Estimated by a model fitted to DFT

| Formula | Method | Remark | Result |
|---|---|---|---|
| trigonal SrMg₂N₂(0001)/rhombohedral RbErO₂(0001) | ML-predicted r²SCAN+rVV10 | - | separation work 0.22 J m⁻² |
| hexagonal Re(10-10)/rhombohedral RbLuSe₂(11-20) | ML-predicted r²SCAN+rVV10 | this method failed a lab check: work of separation | separation work 1.38 J m⁻² |
| cubic ZrRu(100)/cubic NaF(100) | ML-predicted r²SCAN+rVV10 | this method failed a lab check: work of separation | separation work 1.29 J m⁻² |
| ZrSi2-type HfGe₂(010)/cubic Sc₃InN(110) | ML-predicted r²SCAN+rVV10 | - | separation work 2.32 J m⁻² |
| hexagonal Sc₅Ge₃(10-10)/L10 NbIr(110) | ML-predicted r²SCAN+rVV10 | - | separation work 4 J m⁻² |
| cubic Pd₃Sn(111)/cubic ScPd₃(111) | ML-predicted r²SCAN+rVV10 | - | separation work 3.53 J m⁻² |
| zinc-blende ZnTe(100)/half-Heusler ZrCoBi(110) | ML-predicted r²SCAN+rVV10 | - | separation work 1.02 J m⁻² |
| zircon-type TbAsO₄(100)/tetragonal YPO₄(100) | ML-predicted r²SCAN+rVV10 | - | separation work 1.77 J m⁻² |
| orthorhombic Ag₃Sn(001)/fcc Co(111) | ML-predicted r²SCAN+rVV10 | - | separation work 2.37 J m⁻² |
| Pm-3m Fe4N(100) on Fm-3m RbF(100) | ML-predicted r²SCAN+rVV10 | this method failed a lab check: work of separation | separation work 0.81 J m⁻² |
| hexagonal WN(10-10)/fcc Au(100) | ML-predicted r²SCAN+rVV10 | - | separation work 1.39 J m⁻² |
| Nb(110) coating on Ni₂B(112) (CuAl2 structure) | ML-predicted r²SCAN+rVV10 | this method has passed no lab check, and failed one on pairs that react | ideal work of separation (W_sep) 4.66 J m⁻² |
| Pn-3m SiC2N4(100) on Pm-3m Ca3PN(100) | ML-predicted r²SCAN+rVV10 | - | separation work 1.1 J m⁻² |
| tetragonal NbP(001)/β′-TaRu(101) | ML-predicted r²SCAN+rVV10 | - | separation work 4.27 J m⁻² |
| tetragonal CuAl₂(101)/tetragonal MoO₂(100) | ML-predicted r²SCAN+rVV10 | - | separation work 1.85 J m⁻² |
| AgMg(110) coating on Al-terminated V₂AlC(0001) (211 MAX structure) | ML-predicted r²SCAN+rVV10 | this method has passed no lab check, and failed one on pairs that react | ideal work of separation (W_sep) 2.38 J m⁻² |
| body-centered tetragonal In(110)/orthorhombic AuSn₄(001) | ML-predicted r²SCAN+rVV10 | - | separation work 1.08 J m⁻² |
| cubic BaTe(100)/tetragonal BaSrTi₂O₆(110) [perovskite (100)] | ML-predicted r²SCAN+rVV10 | - | separation work 0.65 J m⁻² |
| AlB2-type YSi₂(11-20)/fluorite ThO₂(111) | ML-predicted r²SCAN+rVV10 | this method failed a lab check: work of separation | separation work 1.25 J m⁻² |
| orthorhombic Ru₂Si(001)/tetragonal Zr₂Si(101) | ML-predicted r²SCAN+rVV10 | - | separation work 4.29 J m⁻² |
| α-SrUO₄(01-12)/trigonal CaIr₂P₂(0001) | ML-predicted r²SCAN+rVV10 | - | separation work 1.19 J m⁻² |
| hexagonal YCu₅(10-10)/fcc Pt(100) | ML-predicted r²SCAN+rVV10 | - | separation work 4.92 J m⁻² |
| hexagonal Zr₅Al₃C(0001)/delafossite PtCoO₂(0001) | ML-predicted r²SCAN+rVV10 | - | separation work 6.45 J m⁻² |
| cubic Ir(100)/hexagonal Nb₅N₆(10-12) | ML-predicted r²SCAN+rVV10 | - | separation work 3.49 J m⁻² |